ML estimates for materials that may not exist (not first-principles results)

Formula & Functional & Remark & Electron barrier height [eV] \\
\hline
TiAl(101) on a BaAgP(10-10) substrate & ML-r²SCAN+rVV10 with HSE06 band edges & this method failed a lab check & 0.62 \\
Sr₂Nb₅O₉(001) on a LaAsTe(101) substrate & ML-r²SCAN+rVV10 with HSE06 band edges & this method failed a lab check & 0.05 \\
Pm-3m NiAl(110) on I-42d MgGeAs2(110) & ML-r²SCAN+rVV10 with HSE06 band edges & this method failed a lab check & 0.55 \\
hexagonal Co(10-10) on a Pb₂O₃(100) substrate & ML-r²SCAN+rVV10 with HSE06 band edges & this method failed a lab check & 0.45 \\
Fm-3m Cu(111) on Cmc21 Ag2GeS3(100) & ML-r²SCAN+rVV10 with HSE06 band edges & this method failed a lab check & 0.37 \\
Mo₃B₂(100) on a ZnSb₂O₆(100) substrate & ML-r²SCAN+rVV10 with HSE06 band edges & this method failed a lab check & -0.42 \\
Sb(0001) on a FeF₂(001) substrate & ML-r²SCAN+rVV10 with HSE06 band edges & this method failed a lab check & 2.07 \\
TiAl₃(112) on a LaTaO₄(001) substrate & ML-r²SCAN+rVV10 with HSE06 band edges & this method failed a lab check & 0.96 \\
NiSi(011) on a BaBr₂(100) substrate, lattice match 2 & ML-r²SCAN+rVV10 with HSE06 band edges & this method failed a lab check & 2.06 \\
P-6m2 WC(10-10) on Pm-3m BaSnO3(110), fit 2 & ML-r²SCAN+rVV10 with HSE06 band edges & this method failed a lab check & -0.44 \\
P42/mnm RuO2(100) on I-42d CuPN2(100) & ML-r²SCAN+rVV10 with HSE06 band edges & this method failed a lab check & 2.31 \\
TiN(100) on a B₆As(10-11) substrate & ML-r²SCAN+rVV10 with HSE06 band edges & this method failed a lab check & 1.73 \\